Rough figures, taken from calculations and perturbed at random

Q: What does approximate HSE06 hybrid DFT give for a gallium–manganese defect pair ($\mathrm{Ga_{i}}$–$\mathrm{Mn_{Ga}}$) in hexagonal gallium nitride (remark: Mn_Ga–Ga_i(+2) has rearranged away from the named sites)?
A: The pairing energy for p-type limit, E$_F$ = E$_v$ (isolated defects minus complex) is 1.07 eV.

Task: estimate the approximate HSE06 hybrid DFT result for a vacancy–silicon defect pair (VZr–SiHf) in monoclinic ordered Hf$_{0.5}$Zr$_{0.5}$O$_2$ (Pc) (an ordered alloy) (remark: Si_Hf–v_Zr(0) can rearrange into a lower defect; the host may rearrange around Si_Hf–v_Zr(0); the host may rearrange around Si_Hf–v_Zr(-1); Si_Hf–v_Zr can rearrange into a lower defect).
Answer: ε(−/0) − E$_v$ 1.26 eV

Task: estimate the approximate HSE06 hybrid DFT result for F on O's site next to Zr on Hf's site in monoclinic HfO2 (P21/c).
Answer: ε(0/+) − E$_v$ 5.88 eV